Please note that all values here are machine-learned estimates of the indicated method's results, not actual calculations or measurements. Some random noise has been added.

The predicted interfacial work of separation for the Ru(0001)/MoO2(-101) interface with Al at a dose of 8.6e14 cm^-2 (remark: not checked against measurements), using surrogate r2SCAN, is 1.6 J/m².
For the interface between TiN(001) and OsO2(110) containing S at a coverage of 0.30 ML (remark: not checked against measurements), the relaxed separation energy per unit area at the surrogate r2SCAN level of theory is 1.24 J/m².
Entry for the interface between Rh(111) and corundum-structured In2O3(0001) containing 1.1e15 atoms/cm² of Cl (remark: not checked against measurements): surrogate r2SCAN relaxed work of separation (impurity left on the energetically preferred surface) = 0.3 J/m².
With the surrogate r2SCAN functional, the work of separation after relaxation for the Ta(110)/AlF3(11-20) interface after the addition of F at 0.89 monolayer coverage (remark: not checked against measurements) works out to 0.3 J/m².
With the surrogate r2SCAN+rVV10 functional, the separation energy per unit area (after relaxation, impurity kept on the side that minimizes the energy) for Pb(111) deposited over 10.4 atoms/nm² of H on AlF3(01-12) (remark: this method failed a lab check: a work of adhesion's change between two substrates) works out to about 0.4 J/m².
Turning to Ag(111)/TiN(110) with 9.9 H atoms per square nanometre between film and substrate (remark: this method has passed no lab check, and failed one on pairs that react), the surrogate r2SCAN+rVV10 relaxed work of separation amounts to about 1.15 J/m².
Surrogate r2SCAN interfacial work of separation (both surfaces relaxed, impurity retained by the one that binds it more strongly) for Ba(110) deposited over Cl impurities at 3.8e14 cm⁻² on Zr-terminated ZrB2(0001) (remark: not checked against measurements): about 1.1 J/m².
If you need the interfacial work of separation for an interface holding a sheet density of 6.1e14 S atoms per cm² between In(101) and baddeleyite-structured ZrO2(111) (remark: not checked against measurements), surrogate r2SCAN gives 0.6 J/m².
Within surrogate r2SCAN+rVV10, the relaxed separation work (lower of the values for leaving the impurity on the film or on the substrate) for Au(001) on ZnF2(110) with 1.9 H atoms per square nanometre where the two meet (remark: this method failed a lab check: a work of adhesion's change between two substrates) comes to about 0.6 J/m².
The table lists the surrogate r2SCAN+rVV10 interfacial work of separation for VB(111) covered first with O at 11.4 atoms per nm² and then with Sc(0001) (remark: this method has passed no lab check, and failed one on pairs that react) as 2.6 J/m².
Q: What is the surrogate r2SCAN+rVV10 work of separation (relaxed, with the impurity staying on whichever surface gives the lower energy) for an interface holding 6.4 atoms/nm² of F between Pt(001) and LiTaO3(10-10) (remark: this method failed a lab check: a work of adhesion's change between two substrates)? A: 1.60 J/m².
If you need the interfacial work of separation (both surfaces relaxed, impurity retained by the one that binds it more strongly) for the Cu(111)/Sc-terminated ScB2(0001) junction incorporating B impurities at 9.1e14 cm⁻² (remark: this method has passed no lab check, and failed one on pairs that react), surrogate r2SCAN+rVV10 gives 3.7 J/m².
Surrogate r2SCAN+rVV10 relaxed separation work for Au(111) deposited over a sheet density of 4.0e14 S atoms per cm² on Ni2Si(210) (remark: this method has passed no lab check, and failed one on pairs that react): 1.32 J/m².
The surrogate r2SCAN+rVV10 result for the work of separation (relaxed, with the impurity staying on whichever surface gives the lower energy) of MoN-terminated MoN(11-20) covered first with Cl impurities at 9.0e14 cm⁻² and then with Bi(0001) (remark: this method has passed no lab check, and failed one on pairs that react) is about 0.7 J/m².
Here the work of separation (relaxed, with the impurity staying on whichever surface gives the lower energy) for Bi(0001) in contact with Ti2N(111) across an interface containing Cl at a dose of 3.9e14 cm^-2 (remark: this method has passed no lab check, and failed one on pairs that react) is given by surrogate r2SCAN+rVV10 as 0.4 J/m².
Estimated impurity-modified work of separation for Co(0001) on ZrSiO4(100) with an amount of O equivalent to 0.67 ML between them (remark: this method failed a lab check: a work of adhesion's change between two substrates) (surrogate r2SCAN+rVV10): about 0.5 J/m².
Property: film-substrate work of separation (including relaxation, with the impurity remaining on the surface where it is more stable); system: Au(001) on IrO2(101) with 0.42 ML of O between them (remark: this method has passed no lab check, and failed one on pairs that react); surrogate r2SCAN+rVV10 value: about 1.6 J/m².
Property: work of separation (relaxed separated slabs minus the joined interface, per unit area, with the impurity on its preferred side); system: the W(110)/Ti2N(111) junction incorporating Mn at 8.3 atoms per nm² (remark: this method has passed no lab check, and failed one on pairs that react); surrogate r2SCAN+rVV10 value: about 4.06 J/m².
